Values estimated by a neural network for materials that may not exist (not first-principles results)

## Hf2TiZn3 [P4/mmm]
ML-DFT (r2SCAN) results
formation energy per atom: -0.2 eV/atom

## Sc$_3$InCrS$_7$ [No. 1]
ML-DFT (r2SCAN) results
formation energy per atom: -1.7 eV/atom